Estimates, from a fitted model

# ML-estimated elastic constant C44 [gigapascals]; ML-estimated formation enthalpy [eV/atom]; ML-estimated Debye temperature θ_D [K]
Cd₀.₀₁Sn₀.₉₉, 23, -0.03, 199
Mn₃BTb₀.₂Er₂.₈, 43, -0.26, 274
La₃BaLiMnO₈, 65, -3.15, 383
Sc₂(TiO₃)₃, 79, -3.51, 636
Mn₃Al₂(GeO₄)₃, 90, -2.44, 607
NbIrF8, 22, -2.44, 236
Cr₀.₈₁Cu₀.₁₉, 90, 0.11, 490
Hf₀.₉₅Zr₀.₀₅C₀.₈₂, 150, -1.06, 501
CaS0.7Te0.3 (space group Fm-3m), 35, -2.29, 348
GeCO3, 8, -1.41, 273
ZnSi, 42, 0.01, 408
TbTi₃Nb₁₁VSn, 48, -0.13, 286
K₃Na₀.₉Cs₀.₁Cr₂O₈, 15, -2.06, 308
K₁.₇₆Bi₀.₂₄O₃, 9, -1.21, 249
Sm₀.₈₇Y₀.₁₃S, 31, -2.28, 269
Mn₀.₇Au₀.₃, 90, -0.15, 294